Surrogate-model predictions

| compound | space group | case | functional | remark | result |
|---|---|---|---|---|---|
| zinc-blende ZnSe | - | nearest-neighbour pair of the B-on-Zn substitution and the Na-on-Zn substitution | estimated HSE06 | - | binding energy (attraction positive) for B_Zn(+1) + Na_Zn(-1) → B_Zn–Na_Zn(0) 0.66 eV |
| zinc-blende GaAs | F-43m | nearest-neighbor pair of a Ga atom occupying an As site and C at an As site | ML-HSE06 | shallow levels aren't counted | location of ε(-2/-3) above the valence band edge 1.07 eV |
| β-Ga2O3 | - | Hf atom occupying a Ga site paired with a F interstitial | surrogate HSE06 | - | binding energy (attraction positive) for Hf_Ga(+1) + F_i(-1) → Hf_Ga–F_i(0) 1.01 eV |
| Hf0.5Zr0.5O2 in hafnia's polar orthorhombic form, with Hf and Zr in alternate (001) planes | - | substitutional tantalum on the zirconium sublattice next to a V_O vacancy | estimated HSE06 | shallow levels aren't counted | 0/-1 ionization level above the VBM 4.81 eV |
| wurtzite ZnO | P63mc | complex of an extra Cu atom between lattice sites and a single Al atom replacing Zn at nearest-neighbour separation | ML-estimated HSE06 | - | complex binding energy with E_F at the conduction band's bottom -0.55 eV |
| silicon | - | Sb on Si's site next to interstitial Cu | estimated HSE06 | - | binding energy (positive if they attract) (between neutral defects) 0.25 eV |
| 4H-SiC | - | Fe_int carrying total charge +3 | estimated HSE06 | - | migration barrier 2.89 eV |
| tetragonal SrTiO3 | I4/mcm | nearest-neighbor pair of N substituting for O and Cl at an O site | surrogate HSE06 | shallow levels aren't counted | ε(+6/+5) above the valence band maximum 1.08 eV |
| wurtzite AlN | P63mc | substitutional B on the Al sublattice next to I at a N site | ML-HSE06 | - | binding energy with the Fermi level at mid-gap 1.39 eV |
| corundum (Al2O3) | - | Sc_Al-Cu_i pair | ML-predicted HSE06 | shallow levels aren't counted | ε(+2/+1) referenced to the valence band edge 2.71 eV |
| alpha-SnO | P4/nmm | Zn_Sn substitutional defect next to P occupying one Sn site | estimated HSE06 | - | association energy for P_Sn(+1) + Zn_Sn(-2) → P_Sn–Zn_Sn(-1) 0.67 eV |
| hafnon, HfSiO4 | - | substitutional Na on the Hf site immediately neighbouring Cu at an interstitial site | ML-estimated HSE06 | shallow levels aren't counted | +1/0 thermodynamic level below the CBM 6.23 eV |
| β-Si3N4 | - | interstitial Ga atom [+3] | ML-predicted HSE06 | - | diffusion barrier 0.15 eV |
| cubic InP | F-43m | nearest-neighbor pair of substitutional Y on the In sublattice and W replacing an In atom | ML-HSE06 | shallow levels aren't counted | +1/0 transition level relative to the CBM (downward) 0.06 eV |
| monoclinic ZrO2 | - | Ti-on-Zr substitution immediately neighbouring one Cr atom in an interstitial position | ML-estimated HSE06 | shallow levels aren't counted | thermodynamic charge transition level (+4/+3) from the valence band 0.22 eV |
| GaN | - | Ti(i), q = +4, wurtzite | ML-predicted r2SCAN | - | diffusion barrier 1.73 eV |